Estimates, from a fitted model

# ML-estimated fundamental band gap [eV]; ML-estimated bulk modulus B [gigapascals]; ML-estimated average volume per atom [Å³]; ML-estimated highest phonon frequency [THz]; ML-estimated enthalpy of formation from the elements [eV/atom]
V0.2Dy0.8Se2: 0.74, 68, 22.8, 7.77, -1.5
Dy2Mo2O9: 3.44, 120, 13.75, 27.0, -2.8
ZnF0.06Se0.94: 2.58, 63, 22.5, 7.64, -0.9
BaCu0.85Mn0.15SF: 2.61, 66, 19.14, 10.1, -2.3
ZnSe0.96O0.04: 2.51, 66, 22.3, 8.54, -0.9
Cu2Ga2S5: 1.96, 75, 19.03, 11.7, -0.69
Co3P2O9: 2.36, 80, 11.31, 34.1, -1.9
Y4Se3O4: 1.86, 90, 18.01, 15.6, -3.1